| Compound | Space group | Theory | Remark | Maximum zone-center phonon frequency (no LO-TO splitting) [cm^-1] |
|---|---|---|---|---|
| HfCr5P3 | P21/m, no. 11 | ML-r2SCAN | without LO-TO splitting | 435 |
| U2O(PO4)2 | Cmce, no. 64 | ML-r²SCAN+U | without LO-TO splitting | 1185 |
| InGa3Nb12O36 | Cm, no. 8 | ML-r2SCAN | without LO-TO splitting | 945 |
| Cd2Sn2PAs3 | C2, no. 5 | ML-r²SCAN+rVV10 | without LO-TO splitting | 311 |